MnV2Mo6N9 (manganese vanadium molybdenum nitride) (#162)
functional: ML-DFT (PBEsol)
phonon-limited resistivity at 300 K: 55 μΩ cm

ZrPd2Ge2 (zirconium palladium germanide) (#139)
functional: ML-DFT (r2SCAN)
phonon-limited resistivity at 300 K: 22.8 μΩ cm

W3Co2C (tungsten cobalt carbide) (#213)
functional: ML-DFT (PBEsol)
phonon-limited resistivity at 300 K: 119 μΩ cm

LaBeAs2 (lanthanum beryllium arsenide) (#129)
functional: ML-DFT (r2SCAN)
phonon-limited resistivity at 300 K: 34.7 μΩ cm